Machine-learning estimates, not calculations

Formula; Method; Remark; Result
tetragonal Ni2B(110) with a cubic ScSb(100) overlayer; surrogate r²SCAN+rVV10; -; work of interfacial separation 2.62 J/m2
AlB2-type ThNi2(0001) with a NaCl-type ThSe(100) overlayer; surrogate r²SCAN+rVV10; -; work of interfacial separation 2.58 J/m2
cubic TbHg(110) with a face-centered cubic Au(110) overlayer; surrogate r²SCAN+rVV10; -; work of interfacial separation 2.86 J/m2
HfO2(010) [Pbca] with a monoclinic BiVO4(010) overlayer; surrogate r²SCAN+rVV10; -; work of interfacial separation 2.49 J/m2
Fm-3m Rh(111) on R-3 ZnSnF6(11-20); surrogate r²SCAN+rVV10; this method failed a lab check: work of separation; work of interfacial separation 0.7 J/m2
monoclinic HfO2(111) with a tetragonal AlInAs2(100) [zincblende (110)] overlayer; surrogate r²SCAN+rVV10; -; work of interfacial separation 1.26 J/m2
tetragonal YPO4(100) with a zircon-type ZrSiO4(100) overlayer; surrogate r²SCAN+rVV10; -; work of interfacial separation 2.12 J/m2
ferroelectric orthorhombic HfO2(110) with a β-Mg2Si(110) overlayer; surrogate r²SCAN+rVV10; -; work of interfacial separation 1.45 J/m2
I-4 InPS4(100) on Pbcm PbO(100); surrogate r²SCAN+rVV10; -; work of interfacial separation 0.23 J/m2
Fm-3m InTe(100) on P-3m1 La2O2S(01-11); surrogate r²SCAN+rVV10; this method failed a lab check: work of separation; work of interfacial separation 0.5 J/m2
P63/mmc Ta4AlC3(0001) on Cmcm TiSi2(001); surrogate r²SCAN+rVV10; -; work of interfacial separation 4.35 J/m2
P6/mmm TiB2(10-11) on C2/m CuAl(001); surrogate r²SCAN+rVV10; -; work of interfacial separation 2.7 J/m2
Pmmn CuTe(001) on P-62m TaN(10-10); surrogate r²SCAN+rVV10; -; work of interfacial separation 1.66 J/m2
hexagonal Mg(10-11) with a tetragonal CuAl2(101) overlayer; surrogate r²SCAN+rVV10; -; work of interfacial separation 1.79 J/m2
CrSi2-type TaGe2(10-10) with an orthorhombic perovskite SrNbO3(100) overlayer; surrogate r²SCAN+rVV10; -; work of interfacial separation 2.54 J/m2
cubic SrF2(111) with a fcc Cu(110) overlayer; surrogate r²SCAN+rVV10; this method failed a lab check: work of separation; work of interfacial separation 0.65 J/m2
tetragonal Zr2Ni(110) with a cubic Ir(111) overlayer; surrogate r²SCAN+rVV10; -; work of interfacial separation 6 J/m2
tetragonal AgAuF4(101) with an orthorhombic TaNi3(100) overlayer; surrogate r²SCAN+rVV10; this method failed a lab check: work of separation; work of interfacial separation 2.72 J/m2
hexagonal SrAg5(0001) with a face-centered cubic Au(110) overlayer; surrogate r²SCAN+rVV10; -; work of interfacial separation 2.37 J/m2
monoclinic Pt5Se4(001) with a B2 NdCd(110) overlayer; surrogate r²SCAN+rVV10; -; work of interfacial separation 2.39 J/m2
CrB-type TaB(010) with a β-Co(111) overlayer; surrogate r²SCAN+rVV10; -; work of interfacial separation 5.25 J/m2
rhombohedral InSe(0001) with a tetragonal Ti2N(111) overlayer; surrogate r²SCAN+rVV10; this method failed a lab check: work of separation; work of interfacial separation 2.09 J/m2
Fd-3m HfMo2(111) on Pm-3m YbIn(111); surrogate r²SCAN+rVV10; -; work of interfacial separation 3.95 J/m2
Pd(111) on B-ended TaB2(0001) (aluminium diboride structure); surrogate r²SCAN+rVV10; this method has passed no lab check, and failed one on pairs that react; work of separation (WoS) 3.92 J/m2